ZnSnAsP (space group #9)
functional: ML-r2SCAN+rVV10 and r2SCAN
max. shear d coefficient: 1.40 pC/N